- amorphous As25Se48S27: ML-r2SCAN with HSE06's shift (remark: a learned potential made the glass; this method failed a lab check) estimated Eg (Tauc) 1.70 eV
- Pd (space group Fm3̄m, No. 225), dilute Co solute: ML-r²SCAN solution energy relative to the elemental solute -0.13 eV
- SrNaP (space group P6̄2m, No. 189), sodium diffusing interstitially, ion charge: 3, path: the easiest: ML-r2SCAN+rVV10 on a learned potential's paths migration energy ΔEm 0.26 eV
- BiY₆As₄ (space group Cmcm, No. 63): ML-r2SCAN+rVV10 estimated band gap Eg 0.00 eV
- K₂OCsI (100) (space group P2₁/m, No. 11), from the bulk band edges: ML-HSE06 ionization potential 3.19 eV
- P63mc BeO(10-10) on Fm-3m SrS(100): ML-r2SCAN+rVV10 with HSE06 band edges valence band offset of BeO with respect to SrS -2.57 eV
- Ca₃Ni gate on silica: ML-r²SCAN (remark: a learned potential made the glass) ideal work of separation with unrelaxed surfaces 2.64 J/m²
- Ta3Ga8Al3Sn2 (space group Pm-3m): ML-r2SCAN+rVV10 G 39.7 GPa
- LiScSe₂O₈ (space group I4̄, No. 82): ML-r²SCAN hole effective mass mh* 3.8 mₑ
- amorphous Si-N-C-H (22 at.% N, 22 at.% C and 6 at.% H, balance Si, 2.279 g/cm3): ML-r²SCAN (remark: a learned potential made the glass) static relative permittivity 9.9
- amorphous In₀.₆₇Zn₀.₁₉Ga₀.₁₄Ox: ML-r2SCAN+rVV10 (remark: a learned potential made the glass) density 6.50 g/cm³
- RhPtAgO₄ (001) (space group C2/m, No. 12): ML-r²SCAN ionization potential 4.20 eV